Crystal & Space group & Case & Method & Remark & Result \\
\hline
barium metavanadate & Pbcn, #60 & (0 1 0) facet & ML-r2SCAN+U & - & γ$_{surf}$ 0.50 J/m² \\
amorphous Ba90Hf6Al4 oxide & - & - & ML-r2SCAN+rVV10 & a learned potential made the glass & per-atom formation energy -2.92 eV per atom \\
Ca$_{2}$LaTe$_{6}$Pd$_{21}$ & I4/mmm, #139 & - & ML-r²SCAN & - & plasma frequency ω$_{p}$ 3.07 eV \\
Zn$_{8}$Ga$_{15}$BO$_{32}$ & R$\bar{3}$m, #166 & - & ML-r²SCAN & - & electron effective mass 0.29 m0 \\
VIr$_{3}$ on CdS(0001) & - & - & ML-r²SCAN & - & interface energy per unit area 1.39 J/m² \\
Ir$_{5}$AsSe$_{4}$ & Immm, #71 & (1 0 5) facet & ML-r²SCAN & - & electron work function 4.97 eV \\
Ba$_{6}$Rh$_{2}$Ag intermetallic & P$\bar{3}$1m, #162 & (10$\bar{1}$2) facet & ML-r²SCAN & - & electron work function 2.29 eV \\
In0.375Ga0.625As/Al0.375Ga0.625As on AlP(110) & - & - & ML-HSE06 + SOC & this method failed a lab check & valence band offset of In$_{0.375}$Ga$_{0.625}$As with respect to Al$_{0.375}$Ga$_{0.625}$As 0.42 eV \\
TiAl on ZnSe(110) & - & - & ML-r²SCAN & - & interface energy per unit area 0.34 J/m² \\
TlC3H2Se & P-1 & Se vacancy & ML-HSE06 & further charges may be stable & acceptor ionization energy (1-/0) 1.79 eV \\
In$_{0.375}$Al$_{0.625}$P/GaAs$_{0.1875}$P$_{0.8125}$ interface, strained to Ge (110) & - & - & ML-HSE06 + SOC & this method failed a lab check & conduction band offset of GaAs$_{0.1875}$P$_{0.8125}$ with respect to In$_{0.375}$Al$_{0.625}$P 0.08 eV \\
TiNbIn intermetallic & P6$_{3}$/mmc, #194 & (10$\bar{1}$2) facet & ML-RPBE & - & E$_{ad}$ of H using RPBE -0.98 eV \\
NbGa$_{3}$ on GaAs(110) & - & - & ML-r2SCAN with HSE06 band edges & this method failed a lab check & n-type SBH 0.61 eV \\
LaRh$_{2}$ on Ge(111) & - & - & ML-r2SCAN with HSE06 band edges & this method failed a lab check & n-type SBH 0.52 eV \\
β-In$_{0.25}$Ga$_{1.75}$O$_{3}$/β-Al$_{0.75}$Ga$_{1.25}$O$_{3}$ interface, strained to β-Al$_{1.5}$In$_{0.25}$Ga$_{0.25}$O$_{3}$ (010) & - & - & an ML model of a dielectric-dependent hybrid + SOC & this method failed a lab check & conduction band offset of β-Al$_{0.75}$Ga$_{1.25}$O$_{3}$ with respect to β-In$_{0.25}$Ga$_{1.75}$O$_{3}$ 1.10 eV \\
Pm-3m MgAg(110) on P42/mnm SnO2(100), fit 2 & - & - & ML-r2SCAN+rVV10 & this method failed a lab check & work of separation W$_{sep}$ 2.08 J/m² \\
TlGd$_{4}$H$_{3}$Br$_{8}$ & Pmna, #53 & - & ML-HSE06 & - & estimated E$_{gap}$ 1.29 eV \\
bismuth copper nickel selenide (BiCuNiSe$_{3}$) & P2$_{1}$2$_{1}$2$_{1}$, #19 & - & ML-r²SCAN & - & estimated E$_{gap}$ 0.36 eV \\
film of orthorhombic BaPbO$_{3}$(121) on cubic GaAs(110) & - & - & ML-r2SCAN+rVV10 with HSE06 band edges & - & valence band offset of BaPbO$_{3}$ with respect to GaAs -1.30 eV \\
hexagonal Ru(0001)/hexagonal CdS(0001)A & - & - & ML-r2SCAN+rVV10 with HSE06 band edges & this method failed a lab check & n-type SBH 0.39 eV \\
monolayer MoSSe (Se side down) on Pb(100) & - & - & ML-r2SCAN+rVV10 & - & ideal work of separation (unrelaxed) 0.38 J/m² \\
mercury indium selenide (HgIn$_{2}$Se$_{2}$) & P$\bar{3}$m1, #164 & (11$\bar{2}$0) facet & ML-r2SCAN+rVV10 & - & VBM depth below vacuum 5.20 eV \\
MgMn$_{2}$Au$_{9}$ intermetallic & P4/mmm, #123 & - & ML-r²SCAN & - & shear elastic modulus 28.3 GPa \\
ZrPd3 on BeTe(001) & - & - & ML-r²SCAN & - & interface energy per unit area 1.10 J/m² \\